# Predictions of a model fitted to DFT for materials that may not exist

Mg₂HgZnS₄ in I4̄2m, indium dopant on a zinc site, at the chemical potential limit most favorable to the defect / ML-r²SCAN with HSE06 band edges (remark: further charges may be stable) / formation energy with the Fermi level at midgap: -0.2 eV
Al₂PBr₃ in I4̄2d, germanium dopant on a phosphorus site / an ML model of the study of a defect (r²SCAN, against HSE06's band edges, with one trapped carrier's self-interaction removed) (remark: further charges may be stable) / formation energy of the defect with the Fermi level at mid-gap, under growth conditions that favour it: 1.0 eV
SrGe2P2 in P42mc, Zr on P's site, in the growth that favours it most / ML-r²SCAN with HSE06 band edges (remark: further charges may be stable) / formation energy with the Fermi level at midgap: 3.6 eV
MgB₂C₂ in Cmce, aluminum dopant on a carbon site, at the chemical potential limit most favorable to the defect / ML-r²SCAN with HSE06 band edges (remark: further charges may be stable) / formation energy with the Fermi level at midgap: 5.4 eV
Bi₂AsS₂ in C2/m, hydrogen dopant on a sulfur site, at the chemical potential limit most favorable to the defect / ML-r²SCAN+rVV10 with HSE06 band edges (remark: further charges may be stable) / formation energy with the Fermi level at midgap: 1.2 eV
GaAs in P6₃mc, hydrogen interstitial / an ML model of the study of a defect (r²SCAN, against HSE06's band edges) (remark: further charges may be stable) / formation energy of the defect with the Fermi level at mid-gap, under growth conditions that favour it: 2.2 eV
BeTe in P6₃mc, antimony dopant on a tellurium site / an ML model of the study of a defect (r²SCAN+rVV10, against HSE06's band edges, with one trapped carrier's self-interaction removed) (remark: further charges may be stable) / formation energy of the defect with the Fermi level at mid-gap, under growth conditions that favour it: 0.1 eV
3C-AlN, hydrogen interstitial, at the chemical potential limit most favorable to the defect / ML-r²SCAN with HSE06 band edges (remark: further charges may be stable) / formation energy with the Fermi level at midgap: 1.9 eV
CoTaO₃ in C2/m, tantalum vacancy defect, at the chemical potential limit most favorable to the defect / ML-r²SCAN with HSE06 band edges (remark: further charges may be stable) / formation energy with the Fermi level at midgap: 1.4 eV
BaSiO₃ in P2₁2₁2₁, rhodium dopant on a silicon site / an ML model of the study of a defect (r²SCAN, against HSE06's band edges) (remark: further charges may be stable) / formation energy of the defect with the Fermi level at mid-gap, under growth conditions that favour it: 2.3 eV
GaSbO₄ in P3₁21, gallium self-interstitial, at the chemical potential limit most favorable to the defect / ML-r²SCAN with HSE06 band edges (remark: further charges may be stable) / formation energy with the Fermi level at midgap: 0.6 eV
CdZn₂Se₃ in Cc, gold dopant on a cadmium site / an ML model of the study of a defect (r²SCAN+rVV10, against HSE06's band edges) (remark: further charges may be stable) / formation energy of the defect with the Fermi level at mid-gap, under growth conditions that favour it: 0.9 eV